Li₅(PO₄)Te [P4/nmm, #129] | ML-r²SCAN (remark: without LO-TO splitting) | highest-frequency Γ mode without LO–TO splitting 1074 cm^-1
Ti(0001) on top of VC(001) (rock salt structure) | ML-r2SCAN+rVV10 (remark: this method failed a lab check) | interface separation energy 4.4 J m⁻²
Mg₆Mn₇Zn₂FeO₁₆ [P1, #1] | ML-r2SCAN+U | shear modulus G 73 GPa
ordered ZnTe₀.₅S₀.₅ [Pca2₁, #29], neutral Zn vacancy, in the zinc-rich limit | ML-r²SCAN | defect formation enthalpy ΔHf 3.0 eV
a-Ge₅₆Si₁₄Te₄S₂₆ (at.%) | ML-r2SCAN+rVV10 (remark: a learned potential made the glass) | elastic modulus (E) 59 GPa
ScZrSbO₆ [P312, #149] | ML-HSE | predicted E_gap 4.9 eV
HfP₂S₆ [P4₂/m, #84], (121) surface plane, from the bulk band edges | ML-HSE | ionization energy 6.8 eV
ZnPd [Pm-3m], (111) surface | ML-r²SCAN | workfunction 4.5 eV